## Nb3MoCo2 intermetallic (Cmmm), (0 1 0) face
ML-r²SCAN results
OH adsorption energy (r2SCAN): -1.90 eV